Surrogate-model predictions

surrogate r2SCAN+rVV10 predicts that Pnma Nb2C(100) on R-3m Ti8C5(01-15) has an interfacial work of separation of 4.1 J m⁻².
surrogate r2SCAN+rVV10 predicts that chromium tetraboride (001) on top of Ti2GaC(0001) has an interfacial work of separation of 5.2 J m⁻².
surrogate r2SCAN+rVV10 predicts that tungsten diboride (10-12) on top of diniobium carbide (100) has an interfacial work of separation of 4.4 J m⁻².
surrogate r2SCAN+rVV10 predicts that Ga(010) on SnO2-ended BaSnO3(001) (cubic perovskite structure) (remark: this method failed a lab check: a work of adhesion's change between two substrates) has an interfacial work of separation of 1.6 J m⁻².
surrogate r2SCAN+rVV10 predicts that zirconium nitride (100) on top of trivanadium silicide (110) has an interfacial work of separation of 3.4 J m⁻².
surrogate r2SCAN+rVV10 predicts that aluminum diboride (0001) on top of strontium titanate (110) (remark: this method failed a lab check: work of separation) has an interfacial work of separation of 1.6 J m⁻².
surrogate r2SCAN+rVV10 predicts that NdHg(110) on top of fcc cobalt(100) has an interfacial work of separation of 2.9 J m⁻².
surrogate r2SCAN+rVV10 predicts that titanium aluminide (101) on N-terminated tantalum nitride (10−12) (tungsten carbide type) (remark: this method has passed no lab check, and failed one on pairs that react) has an interfacial work of separation of 3.9 J m⁻².
surrogate r2SCAN+rVV10 gives Pm-3m VTc(100) on P63/mmc VP(10-10) an interfacial work of separation of 3.9 J m⁻².
surrogate r2SCAN+rVV10 predicts that tungsten disilicide (001) on top of titanium(10-10) has an interfacial work of separation of 4.8 J m⁻².
surrogate r2SCAN+rVV10 gives Hf3Ge(100) on top of magnesium selenide (100) (remark: this method failed a lab check: work of separation) an interfacial work of separation of 1.7 J m⁻².
surrogate r2SCAN+rVV10 predicts that F-43m TaRuSb(110) on Pnma YCrO3(001) has an interfacial work of separation of 2.4 J m⁻².
surrogate r2SCAN+rVV10 gives Cmcm NbB(010) on Fm-3m HfC(100) an interfacial work of separation of 5.6 J m⁻².
surrogate r2SCAN+rVV10 gives TbMg(100) on top of Pd4Se(110) an interfacial work of separation of 4.1 J m⁻².
surrogate r2SCAN+rVV10 predicts that yttrium(0001) on Sc-terminated aluminium diboride-structured scandium diboride (0001) (remark: this method has passed no lab check, and failed one on pairs that react) has an interfacial work of separation of 2.4 J m⁻².
surrogate r2SCAN+rVV10 predicts that cubic lanthanum(111) on top of lithium phosphide (0001) (remark: this method failed a lab check: work of separation) has an interfacial work of separation of 1 J m⁻².
surrogate r2SCAN+rVV10 predicts that Ta2Ni(101) on top of gold(111) has an interfacial work of separation of 4 J m⁻².
surrogate r2SCAN+rVV10 gives TaMoN(001) on top of lead sulfide (111) (remark: this method failed a lab check: work of separation) an interfacial work of separation of 0.6 J m⁻².
surrogate r2SCAN+rVV10 predicts that CuPd(110) on Ti2N(110) (anti-rutile structure) (remark: this method has passed no lab check, and failed one on pairs that react) has an interfacial work of separation of 3.7 J m⁻².
surrogate r2SCAN+rVV10 gives Bi3Se4(0001) on top of hexagonal niobium nitride (10-10) an interfacial work of separation of 0.3 J m⁻².
surrogate r2SCAN+rVV10 gives ZrPtGe(100) on top of indium monotelluride (100) an interfacial work of separation of 2.3 J m⁻².
surrogate r2SCAN+rVV10 gives SrHg(100) on top of BaHfN2(001) (remark: this method failed a lab check: work of separation) an interfacial work of separation of 1 J m⁻².
surrogate r2SCAN+rVV10 gives niobium monoboride (111) on top of trinickel silicide (111) an interfacial work of separation of 4.5 J m⁻².
surrogate r2SCAN+rVV10 gives lead fluorobromide (001) on top of zinc telluride (100) an interfacial work of separation of 0.4 J m⁻².
surrogate r2SCAN+rVV10 predicts that C2/m Pt3Si(110) on R-3m Y2C(0001) has an interfacial work of separation of 3.9 J m⁻².
surrogate r2SCAN+rVV10 predicts that Pm-3m SrTiO3(110) on C2/c GdNbO4(110) has an interfacial work of separation of 1.2 J m⁻².
surrogate r2SCAN+rVV10 gives Co2MnSn(111) on top of gallium arsenide (111)B (remark: this method failed a lab check: work of separation) an interfacial work of separation of 3 J m⁻².
surrogate r2SCAN+rVV10 predicts that ruthenium aluminide (100) on top of thorium diselenide (101) (remark: this method failed a lab check: work of separation) has an interfacial work of separation of 2.8 J m⁻².
surrogate r2SCAN+rVV10 gives cubic lanthanum(110) on top of Ti2GaC(10-10) an interfacial work of separation of 2.1 J m⁻².
surrogate r2SCAN+rVV10 predicts that Pbam Ru5Si3(100) on P-421c Pd4Se(100) has an interfacial work of separation of 4 J m⁻².
surrogate r2SCAN+rVV10 predicts that Pm-3m ZrRu(100) on Fm-3m Fe3Si(110) has an interfacial work of separation of 4.4 J m⁻².
surrogate r2SCAN+rVV10 predicts that R-3c TeO3(0001) on C2/m As2Te3(100) has an interfacial work of separation of 1.4 J m⁻².